Throughout this document, values are a machine-learned model's estimates of what the named functional would produce, not calculations or measurements. Some random noise has been added.

For the neutral binding energy (referenced to the two isolated neutral defects, positive if pairing is favoured) of an extra Mo atom between lattice sites adjacent to the Ba-on-Si substitution in silicon, ML-estimated HSE06 yields 2.6 eV.
In this work, the interstitial trapping energy for one Mo atom in an interstitial position trapped by a vacant site bordered by two Sn in substitutional positions in germanium (remark: all defects neutral) at the ML-estimated HSE06 level is 2.4 eV.
Modelling a single Pd atom replacing Ge and Co at a site normally held by Ge on neighbouring sites in Ge (Fd-3m) with ML-estimated HSE06, one finds that the neutral-state binding energy is 0.11 eV.
For a vacant site bordered by four C in substitutional positions in Ge after capturing an interstitial Co atom, the ML-estimated HSE06 interstitial binding energy (relative to the existing neutral cluster and a distant neutral interstitial, positive if bound) is 1.9 eV.
The entry for Ba on a host lattice site with a single Ti interstitial as its nearest neighbour in Ge (Fd-3m) records the ML-estimated HSE06 neutral-state binding energy as 2.2 eV.
The value we adopt for the ML-estimated HSE06 defect-pair binding energy (all species neutral, positive for attraction) of one B atom in place of a host Ge atom directly beside Ba at a site normally held by Ge in germanium is 1.13 eV.
For the first-neighbour pair formed by the Ta interstitial and the Pt_i defect in silicon, ML-estimated HSE06 gives the association energy (energy released on pairing, with all species neutral) as about 1.10 eV.
Based on ML-estimated HSE06, the neutral-state binding energy for Sr on the Ge sublattice next to a substitutional Sn atom in germanium is estimated at about 0.3 eV.
In the case of a complex of Li substituting for Si and substitutional Zr at nearest-neighbour separation in silicon (remark: all defects neutral), the pair binding energy from ML-estimated HSE06 is 3.0 eV.
Note on SiGe, ordered as zinc blende (the real alloy is random) containing Mg substituting for Ge and one La atom in place of a host Ge atom as nearest neighbours (remark: all defects neutral): defect-defect binding energy with ML-estimated HSE06 is 1.3 eV.
Estimated pair binding energy (neutral charge states, negative if unbound) for Co occupying one Si site adjacent to the Au-on-Si substitution in Si (Fd-3m) (ML-estimated HSE06): 0.0 eV.
The predicted binding energy (drop in energy from two distant neutral defects to one neutral pair) for the C-on-Ge substitution and interstitial O in adjacent positions in the Ge lattice, using ML-estimated HSE06, is 0.8 eV.
Density functional theory with ML-estimated HSE06 puts the trap binding energy (last interstitial only, all species neutral, positive if trapped) for a vacant site bordered by four P in substitutional positions in germanium after capturing a single O interstitial at 0.9 eV.
